Estimates for ideal, clean interfaces

surrogate r2SCAN+rVV10 run on I4/mmm VNi3(101) on P-3m1 Ag2F(10-10) finished: work of separation = 3.1 J/m²
surrogate r2SCAN+rVV10 run on film of CoGa₃(111) (P4₂/mnm) on AlSb(111)B (F4̄3m) (remark: this method failed a lab check: work of separation) finished: work of separation = 1.66 J/m²